{"formula": "gallium nitride (GaN)", "sg": "#216", "case": "N vacancy hopping, ion charge: -3, path: the easiest", "xc": "ML-r2SCAN on a learned potential's paths", "diffusion barrier [eV]": 2.9}
{"formula": "monolayer platinum disulfide in contact with titanium(0001)", "xc": "ML-r2SCAN+rVV10 with HSE06 band edges", "remark": "this method failed a lab check", "electron Schottky barrier [eV]": 2.0}
{"formula": "Al2GaScO6", "sg": "#15", "case": "(20-1) slab, from the bulk band edges", "xc": "ML-DFT-HSE06", "ionization potential [eV]": 8.8}
{"formula": "K2Ca7AlGeRu2", "sg": "#162", "xc": "ML-DFT-r2SCAN", "compression modulus [GPa]": 19}